Neural-network predictions for real and hypothetical materials (not calculations)

## Ni4CuZn [Cmmm]
ML-r2SCAN meta-GGA results
shear modulus: 78 GPa

## Cd solute in Cu at 500 K
ML-r2SCAN meta-GGA results
ΔG_seg (bulk → GB): -0.51 eV

## Co₃GaTiSc₃(013) slab [Immm]
ML-r2SCAN meta-GGA results
E_vac − EF: 3.54 eV

## Ti₃Au–GaP (110) interface
ML-r2SCAN meta-GGA results
γ_int: -0.18 J m-2